Surrogate-model predictions

crystal	functional	remark	work of separation [J/m²]
HoTl(110)/AlGa3N4(010) [wurtzite (11-20)] interface	ML-r²SCAN+rVV10	this method failed a lab check: work of separation	1.9
Mo3Te4(10-11)/Mo3Ga(100) interface	ML-r²SCAN+rVV10	-	2.48
Pbam PbZrO3(001) on P-43m Cu3TaTe4(100)	ML-r²SCAN+rVV10	-	0.86
TiC(100)/AgInTe2(110) interface	ML-r²SCAN+rVV10	this method failed a lab check: work of separation	0.75
Ta3N5(110)/MgTiO3(01-12) interface	ML-r²SCAN+rVV10	-	1.48
Sr(111)/N-terminated ε-TaN-type TaN(11−21) interface	ML-r²SCAN+rVV10	this method has passed no lab check, and failed one on pairs that react	2.33
NbRh3(100)/NiGe(011) interface	ML-r²SCAN+rVV10	-	3.79
P6322 Ni3N(0001) on Fm-3m NbC(100)	ML-r²SCAN+rVV10	-	3.48
NbC(100)/Rh(111) interface	ML-r²SCAN+rVV10	-	3.69
Ti3Al(0001)/β-Co(100) interface	ML-r²SCAN+rVV10	-	5.22
Ta2Si(211)/rock-salt NbN(100) interface	ML-r²SCAN+rVV10	-	2.83
RhSi(110)/Ni(111) interface	ML-r²SCAN+rVV10	-	3.86
Nb3Al2C(100)/LaPb3(110) interface	ML-r²SCAN+rVV10	-	2.22
TaC(100)/BP(110) interface	ML-r²SCAN+rVV10	this method failed a lab check: work of separation	1.33
La2BiO2(101)/NaCl(100) interface	ML-r²SCAN+rVV10	this method failed a lab check: work of separation	0.52
Ca4Sb2O(001)/BaCl2(100) interface	ML-r²SCAN+rVV10	-	0.59